Calculated results with some random noise added

| crystal | space group | case | theory | remark | result |
|---|---|---|---|---|---|
| α-quartz GeO2 | P3121 | nearest-neighbour configuration of a single Ge vacancy and Si substituting for Ge | approximate HSE06 | Si_Ge–v_Ge(-4) may not be converged; Si_Ge–v_Ge can rearrange into a lower defect; v_Ge(-4) may not be converged; v_Ge can rearrange into a lower defect | complex binding energy with E_F at the conduction band's bottom -0.84 eV |
| wurtzite ZnO | - | Li_Zn-Li_Zn complex | approximate HSE06 | - | transition level above valence band (-1/-2) 1.37 eV |
| Hf0.5Zr0.5O2 in hafnia's polar orthorhombic form, with Hf and Zr in alternate (001) planes | - | complex of F in place of one O atom and Y at a Hf site | approximate HSE06 | - | binding energy of the +1 complex 0.09 eV |
| 4H-SiC | - | complex of the C interstitial and P at a site normally held by Si at nearest-neighbour separation | approximate HSE06 | - | ε(+1/0) − E_V 1.62 eV |